These calculated values have been blurred a little, so none is exact

crystal & space group & system & theory & result \\
\hline
alpha-Al2O3 & R-3c & Zn_Al-H_i pair & approximate HSE06 & (0/-2) level measured from the valence band maximum 6.01 eV \\
β-Ga2O3 & - & Mg-on-Ga substitution adjacent to Ge at a site normally held by Ga & approximate HSE06 & +1/0 charge-state transition energy above the VBM 0.28 eV \\
HfZrO4 & Pc & one Al atom in place of a host Zr atom next to Ti on the Hf sublattice, an ordered alloy & approximate HSE06 & ε(-2/-3) referenced to the valence band edge 5.29 eV \\
m-ZrO2 & - & single Ti atom replacing Zr adjacent to the O interstitial & approximate HSE06 & transition level above valence band (0/-2) 2 eV \\